an ML model of a learned potential gives amorphous Se84Y16 oxynitride with 5% N a mass density of 3.86 g cm⁻³.